# Estimates from a network trained on simulations for possibly hypothetical materials

Within ML-r²SCAN+rVV10, tetragonal barium molybdate (001) deposited on orthorhombic Ba2ZnAs2(010) (remark: this method failed a lab check) is found to have a work of separation (WoS) of 0.66 J/m2.